Compound & Symmetry & Theory & Electron-phonon resistivity at 300 K [μΩ cm] \\
\hline
Ba10Ca18Sb8Au7 & I4/mmm & ML-PBEsol & 118 \\
tetragonal LaNbSb$_{2}$ & P4/nmm, tetragonal & ML-r2SCAN & 51 \\
cubic Th$_{3}$Te$_{4}$ & I$\bar{4}$3d, cubic & ML-r2SCAN & 182 \\
BaW2 & Fd-3m & ML-PBEsol + spin-orbit coupling & 54 \\
Nb6SiTe12S & P-6m2 & ML-PBEsol + spin-orbit coupling & 165 \\
monoclinic Mn$_{2}$VS$_{4}$ & P2$_{1}$/m, monoclinic & ML-r2SCAN & 138 \\
trigonal YbIr & P3m1, trigonal & ML-PBEsol + spin-orbit coupling & 35.5 \\
triclinic Ba$_{3}$Ca$_{2}$Ga$_{4}$Cu$_{5}$Ag$_{5}$Sb$_{6}$ & P$\bar{1}$, triclinic & ML-r2SCAN & 53 \\